Estimated by a model fitted to DFT

With ML-predicted r²SCAN+rVV10, we obtain for cubic K2Se(110) with a monoclinic InTaO4(110) overlayer an ideal work of separation of 1.4 J m⁻².
Calculations on marcasite-type CuSe2(010) with a tetragonal SrGa4(101) overlayer with ML-predicted r²SCAN+rVV10 yield an ideal work of separation of 1.7 J m⁻².
Calculations on Pm-3m YPt3(110) on P-421c Pd4S(100) with ML-predicted r²SCAN+rVV10 yield an ideal work of separation of 3.5 J m⁻².
Calculations on pyrochlore Bi2Ir2O7(100) with a δ-Ni2Si(100) overlayer with ML-predicted r²SCAN+rVV10 yield an ideal work of separation of 2.2 J m⁻².
With ML-predicted r²SCAN+rVV10, we obtain for orthorhombic Ca2Si(011) with a cubic TmAu(100) overlayer (remark: this method failed a lab check: work of separation) an ideal work of separation of 1.8 J m⁻².
With ML-predicted r²SCAN+rVV10, we obtain for Pm-3m HoMg(100) on Im-3m Cr(100) an ideal work of separation of 2.5 J m⁻².
Calculations on rhombohedral Ga3PO7(11-20) with a cubic CoAl(110) overlayer with ML-predicted r²SCAN+rVV10 (remark: this method failed a lab check: work of separation) yield an ideal work of separation of 2.5 J m⁻².
Calculations on hexagonal MoS2(0001) with a CsCl-type YbPd(110) overlayer with ML-predicted r²SCAN+rVV10 (remark: this method failed a lab check: work of separation) yield an ideal work of separation of 1.3 J m⁻².
With ML-predicted r²SCAN+rVV10, we obtain for Fm-3m Al(111) on Fm-3m LaS(100) an ideal work of separation of 1.2 J m⁻².
With ML-predicted r²SCAN+rVV10, we obtain for a film of Fe(110) on LaPO4(010) (remark: this method failed a lab check: a work of adhesion's change between two substrates) an ideal work of separation of 0.8 J m⁻².
Calculations on oP10-CrB4(001) with an orthorhombic Pd7Se4(010) overlayer with ML-predicted r²SCAN+rVV10 yield an ideal work of separation of 3.1 J m⁻².
Calculations on Pnma YCuS2(100) on P21/c HfO2(111) with ML-predicted r²SCAN+rVV10 yield an ideal work of separation of 1 J m⁻².
Calculations on SnSe(100) (Pnma) with a cubic YIr2(111) overlayer with ML-predicted r²SCAN+rVV10 (remark: this method failed a lab check: work of separation) yield an ideal work of separation of 2.6 J m⁻².
Calculations on Cmcm CaPtO3(110) on R3m GeTe(11-20) with ML-predicted r²SCAN+rVV10 yield an ideal work of separation of 1.7 J m⁻².
Calculations on cubic ThN(111) with a cubic LuMg(111) overlayer with ML-predicted r²SCAN+rVV10 yield an ideal work of separation of 2.1 J m⁻².
With ML-predicted r²SCAN+rVV10, we obtain for hexagonal MoC(10-10) with a hexagonal LaGa2(10-12) overlayer an ideal work of separation of 2.7 J m⁻².
With ML-predicted r²SCAN+rVV10, we obtain for trigonal Zr5Te6(10-11) with a tetragonal CoGa3(001) overlayer an ideal work of separation of 1.7 J m⁻².
With ML-predicted r²SCAN+rVV10, we obtain for trirutile ZnSb2O6(100) with a hexagonal BaNiO3(11-20) overlayer an ideal work of separation of 0.9 J m⁻².
With ML-predicted r²SCAN+rVV10, we obtain for cubic HfN(100) with a cubic Fe(100) overlayer an ideal work of separation of 2.8 J m⁻².
With ML-predicted r²SCAN+rVV10, we obtain for D03 Fe3Al(111) with an AlB2-type ThNi2(0001) overlayer an ideal work of separation of 5 J m⁻².
Calculations on P3121 Te(10-10) on R-3m GeSb2Te4(0001) with ML-predicted r²SCAN+rVV10 yield an ideal work of separation of 0.2 J m⁻².
With ML-predicted r²SCAN+rVV10, we obtain for cubic TaN(100) with a CaCu5-type ThIr5(10-10) overlayer an ideal work of separation of 4 J m⁻².
Calculations on rhombohedral MgPSe3(0001) with a trigonal MgBr2(0001) overlayer with ML-predicted r²SCAN+rVV10 yield an ideal work of separation of 0.2 J m⁻².
With ML-predicted r²SCAN+rVV10, we obtain for P212121 BeO2H2(101) on P63/mmc MoTe2(0001) an ideal work of separation of 0.2 J m⁻².
Calculations on zircon-type ZrSiO4(110) with a trirutile MgTa2O6(100) overlayer with ML-predicted r²SCAN+rVV10 yield an ideal work of separation of 2.3 J m⁻².
Calculations on tetragonal TiAlN2(110) [rock salt (100)] with a cubic SrTl(110) overlayer with ML-predicted r²SCAN+rVV10 yield an ideal work of separation of 0.9 J m⁻².
Calculations on palmierite-type Ba3V2O8(0001) with a rhombohedral GaF3(10-14) overlayer with ML-predicted r²SCAN+rVV10 yield an ideal work of separation of 0.5 J m⁻².
Calculations on V(110) on Nb2O5(100) (B-type pentoxide structure) with ML-predicted r²SCAN+rVV10 (remark: this method failed a lab check: a work of adhesion's change between two substrates) yield an ideal work of separation of 3.9 J m⁻².
Calculations on cubic PrB6(111) with a cubic CoSi2(111) overlayer with ML-predicted r²SCAN+rVV10 yield an ideal work of separation of 2 J m⁻².
With ML-predicted r²SCAN+rVV10, we obtain for hexagonal MoC(10-10) with an orthorhombic YSi(111) overlayer an ideal work of separation of 3.2 J m⁻².
Calculations on tetragonal Zr3GeO8(001) with a cubic YPo(100) overlayer with ML-predicted r²SCAN+rVV10 (remark: this method failed a lab check: work of separation) yield an ideal work of separation of 2.2 J m⁻².
With ML-predicted r²SCAN+rVV10, we obtain for trigonal MgO2H2(0001) with an orthorhombic Rh2O3(100) overlayer an ideal work of separation of 0.9 J m⁻².